Estimates, from a fitted model

For each compound: ML-estimated volume per atom [Å³]; ML-estimated thermal conductivity [W/(m K)]; ML-estimated melting temperature [K]
SiAg$_{2}$HgTe$_{4}$ = 30.2 0.50 910
Ba$_{0.9}$Eu$_{0.1}$PtSn$_{3}$ = 26.5 18 1300
CeP4NO12 = 14.54 2.7 980
Gd$_{0.1}$Yb$_{0.9}$IO$_{4}$ = 14.37 1.9 1300
V$_{4}$MgB$_{5}$H$_{16}$O$_{11}$ = 8.65 2.5 870
KSiBiSe$_{4}$ = 29.0 0.58 940
Ag$_{3}$Ge$_{4}$Mo = 17.38 9 980
Ca$_{2}$AgSb$_{3}$O$_{12}$ (space group R$\bar{3}$c, #167) = 12.99 3.4 1400